Properties predicted by machine learning for materials that may not exist:

Crystal  Space group  Functional  Result
CuPtTe4  C2/c  ML-r²SCAN+rVV10  cohesive energy 3.55 eV atom⁻¹
LiLa<sub>2</sub>AgO<sub>2</sub>S<sub>2</sub>  P-4m2, tetragonal  ML-DFT (r2SCAN)  hole effective mass along [001] 1.94 m_0